ML-r2SCAN predicts that the barium yttrium gold sulfide BaYAuS3 (Cmcm, No. 63) has a r2SCAN-calculated gap in the absence of spin-orbit effects of 1.9 eV.
ML-r2SCAN gives YHSe (P-6m2, No. 187) a r2SCAN-calculated gap in the absence of spin-orbit effects of 2.1 eV.
ML-r2SCAN gives the calcium aluminum tantalum oxide Ca2AlTaO6 (P21/c, No. 14) a r2SCAN-calculated gap in the absence of spin-orbit effects of 4.8 eV.
ML-r2SCAN predicts that Pb4Ti3SO13 (R3m, No. 160) has a r2SCAN-calculated gap in the absence of spin-orbit effects of 2.5 eV.